Machine-learning estimates, not calculations

* corundum (Al2O3), Cu_i–O_i pair: ML-estimated DFT-HSE06 binding energy (neutral pair from neutral constituents, > 0 is attractive) 4.56 eV
* HfO2 [Pca21], Ca on Hf's site next to S on O's site: surrogate DFT-HSE06 binding energy (Ca_Hf[−2] + S_O[+4] → (Ca_Hf–S_O)[+2], > 0 is attractive) 2.32 eV
* bixbyite In2O3 [Ia-3], S on O's site next to interstitial Cu: estimated DFT-HSE06 binding energy (S_O[0] + Cu_i[+2] → (S_O–Cu_i)[+2], > 0 is attractive) 0.35 eV
* 4H-SiC [P63mc], O on C's site next to interstitial Cr: ML-DFT-HSE06 binding energy (O_C[0] + Cr_i[−1] → (O_C–Cr_i)[−1], > 0 is attractive) 1.71 eV
* wurtzite AlN, Ag_Al–Al_i pair: ML-estimated DFT-HSE06 binding energy (Ag_Al[−1] + Al_i[+3] → (Ag_Al–Al_i)[+2], > 0 is attractive) 3 eV
* ordered Hf0.5Zr0.5O2 [No. 7], S_O–W_Zr pair, ordered alloy: estimated DFT-HSE06 binding energy (S_O[0] + W_Zr[−3] → (S_O–W_Zr)[−3], > 0 is attractive) 1.13 eV
* beta-Ga2O3 [No. 12], Nb_Ga–v_Ga pair: ML-estimated DFT-HSE06 binding energy (Nb_Ga[+2] + v_Ga[−2] → (Nb_Ga–v_Ga)[0], > 0 is attractive) 2.26 eV
* α-quartz O2Si, P_O–Se_O pair: surrogate DFT-HSE06 binding energy (P_O[+1] + Se_O[0] → (P_O–Se_O)[+1], > 0 is attractive) 1.34 eV
* baddeleyite (O2Zr), Sc_Zr–Si_O pair: ML-predicted DFT-HSE06 binding energy (Sc_Zr[−1] + Si_O[+4] → (Sc_Zr–Si_O)[+3], > 0 is attractive) 1.58 eV
* anatase O2Ti [No. 141], S_O–F_i pair: ML-predicted DFT-HSE06 binding energy (S_O[+2] + F_i[−1] → (S_O–F_i)[+1], > 0 is attractive) 0.91 eV
* β-Si3N4 [P63/m], P on N's site next to P on N's site: ML-estimated DFT-HSE06 binding energy (Fermi level at the conduction band minimum, > 0 is attractive) -0.14 eV
* Si-I, Pd_Si–Si_i pair: ML-estimated DFT-HSE06 binding energy (Pd_Si[0] + Si_i[0] → (Pd_Si–Si_i)[0], > 0 is attractive) 2.47 eV